Rough figures, taken from calculations and perturbed at random

- ferroelectric orthorhombic HfO$_2$, $\mathrm{N_{O}}$–$\mathrm{Ta_{Hf}}$: approximate HSE (remark: some electrons of N_O–Ta_Hf(-5) may be the host's own; N_O–Ta_Hf(-5) may not be converged; some electrons of Ta_Hf(-4) may be the host's own) binding energy (positive if they attract) (N_O(-1) + Ta_Hf(-4) → N_O–Ta_Hf(-5)) -0.74 eV
- β-Ga2O3 (C2/m), Cl on O's site next to Ge on Ga's site: approximate HSE binding energy (positive if they attract) (Cl_O(+1) + Ge_Ga(+1) + 2 e⁻ → Cl_O–Ge_Ga(0)) -0.17 eV
- wurtzite GaN (P63mc), C on Ga's site next to In on Ga's site: approximate HSE binding energy (positive if they attract) (between neutral defects) 0.78 eV
- low quartz (O$_2$Si), $\mathrm{C_{O}}$–$\mathrm{Ga_{Si}}$: approximate HSE (remark: C_O–Ga_Si(-3) may not be converged; C_O–Ga_Si can rearrange into a lower defect) binding energy (positive if they attract) (C_O(-2) + Ga_Si(-1) → C_O–Ga_Si(-3)) -1.7 eV
- 4H-CSi, $\mathrm{S_{C}}$–$\mathrm{Vac_{C}}$: approximate HSE binding energy (positive if they attract) (S_C(+2) + v_C(0) → S_C–v_C(+2)) 1.23 eV